Values estimated by a neural network for materials that may not exist

| compound | symmetry | functional | remark | result |
|---|---|---|---|---|
| Al0.0625Ga0.9375As/Al0.0625Ga0.9375As0.8125Sb0.1875 on GaAs(001) | - | ML-HSE06+SOC | this method failed a lab check | valence band offset Ev(first layer) − Ev(second layer) -0.3 eV |
| Na2TlUCl6 | R3 | ML-r2SCAN+U+rVV10 | - | CBM effective mass 4 m0 |